CrMgSi$_4$ (space group Pbam, orthorhombic), pair of Si_Cr and Cr_Si antisite defects, charge: 0 by ML-DFT (r2SCAN) → formation energy of a close antisite pair 1.94 eV
NbThSi2O8 (space group I-4m2) by ML-DFT (r2SCAN) → modulus of rigidity 76 GPa